Surrogate-model predictions

ML-r²SCAN+rVV10 run on CdSb-type ZnAs(100) on SiO2(110) (I-42d) finished: interface separation energy = 1.3 J m-2
ML-r²SCAN+rVV10 run on Pbam Y4C5(010) on P-3m1 Sc2C(10-10) finished: interface separation energy = 2.5 J m-2
ML-r²SCAN+rVV10 run on cubic ScPt3(111) on monoclinic MoO2(010) finished: interface separation energy = 2.3 J m-2
ML-r²SCAN+rVV10 run on Fm-3m Co2MnAl(111) on P-62m TaN(10-10) finished: interface separation energy = 4.6 J m-2
ML-r²SCAN+rVV10 run on Ia-3 Ho2O3(100) on Fm-3m Cs2ZrCl6(100) finished: interface separation energy = 0.6 J m-2
ML-r²SCAN+rVV10 run on cubic LuMg(111) on cubic Fe4N(111) finished: interface separation energy = 3.6 J m-2
ML-r²SCAN+rVV10 run on I4/mcm Ta2B(211) on Im-3m Cr(110) finished: interface separation energy = 4.7 J m-2
ML-r²SCAN+rVV10 run on marcasite-type CuSe2(010) on bcc W(111) finished: interface separation energy = 3.6 J m-2
ML-r²SCAN+rVV10 run on Pnnm CuSe2(010) on I-42d AgAlTe2(110) (remark: this method failed a lab check: work of separation) finished: interface separation energy = 0.3 J m-2
ML-r²SCAN+rVV10 run on hexagonal Pt2Si3(10-10) on cubic YPd3(100) finished: interface separation energy = 3.4 J m-2
ML-r²SCAN+rVV10 run on CsCl-type NdZn(100) on rhombohedral Ti5Al2C3(0001) finished: interface separation energy = 3.2 J m-2
ML-r²SCAN+rVV10 run on Y(0001)/Si-terminated X1 oxyorthosilicate-type La2SiO5(010) (remark: this method failed a lab check: a work of adhesion's change between two substrates) finished: work of interfacial separation per unit area = 1.4 J m-2
ML-r²SCAN+rVV10 run on α-BaCu2S2(001) on cubic CdTe(111)B finished: interface separation energy = 0.8 J m-2
ML-r²SCAN+rVV10 run on tetragonal TiAl(110) on perovskite Ti3AlC(110) finished: interface separation energy = 3.7 J m-2
ML-r²SCAN+rVV10 run on hexagonal Hf3Al3C5(0001) on L12 ScRh3(100) finished: interface separation energy = 4.8 J m-2
ML-r²SCAN+rVV10 run on hexagonal Tm(0001) on cubic TiRu(110) finished: interface separation energy = 3.6 J m-2
ML-r²SCAN+rVV10 run on cubic YSb(100) on fcc Ac(110) finished: interface separation energy = 1.1 J m-2
ML-r²SCAN+rVV10 run on Ag(001)/B-type pentoxide-type Nb2O5(110) (remark: this method failed a lab check: a work of adhesion's change between two substrates) finished: work of interfacial separation per unit area = 0.8 J m-2
ML-r²SCAN+rVV10 run on R-3m Sb2Te3(0001) on Fm-3m K2S(110) finished: interface separation energy = 0.3 J m-2
ML-r²SCAN+rVV10 run on orthorhombic TiSi(001) on trigonal CaMg2Bi2(0001) (remark: this method failed a lab check: work of separation) finished: interface separation energy = 1.3 J m-2
ML-r²SCAN+rVV10 run on P63/mmc Co(0001) on F-43m YNiSb(100) (remark: this method failed a lab check: work of separation) finished: interface separation energy = 2.3 J m-2
ML-r²SCAN+rVV10 run on tetragonal Nb21S8(100) on orthorhombic RuSb2(010) (remark: this method failed a lab check: work of separation) finished: interface separation energy = 2.1 J m-2
ML-r²SCAN+rVV10 run on rhombohedral RbHoO2(10-14) on monoclinic YTaO4(010) finished: interface separation energy = 1 J m-2
ML-r²SCAN+rVV10 run on Na(110)/C-terminated antiperovskite-type Ti3AlC(111) (remark: this method has passed no lab check, and failed one on pairs that react) finished: work of interfacial separation per unit area = 1.5 J m-2
ML-r²SCAN+rVV10 run on Zr(0001)/N-terminated δ-MoN-type MoN(11−20) (remark: this method has passed no lab check, and failed one on pairs that react) finished: work of interfacial separation per unit area = 4.4 J m-2
ML-r²SCAN+rVV10 run on F-43m AlSb(110) on I-42m Cu2CdGeTe4(110) finished: interface separation energy = 0.8 J m-2
ML-r²SCAN+rVV10 run on hexagonal Cd(10-11) on fcc Cu(111) finished: interface separation energy = 2.3 J m-2
ML-r²SCAN+rVV10 run on cubic GaAs(100) on α-Mg3Sb2(0001) finished: interface separation energy = 1.1 J m-2
ML-r²SCAN+rVV10 run on bcc Mo(110) on cubic BeSe(100) (remark: this method failed a lab check: work of separation) finished: interface separation energy = 1.8 J m-2
ML-r²SCAN+rVV10 run on Fm-3m TaN(100) on Pm-3m FeRh(111) finished: interface separation energy = 2.5 J m-2
ML-r²SCAN+rVV10 run on hexagonal HfB2(0001) on orthorhombic NiSi(001) finished: interface separation energy = 4.4 J m-2
ML-r²SCAN+rVV10 run on cubic TmMg(110) on cubic Nb3Ge(100) finished: interface separation energy = 3 J m-2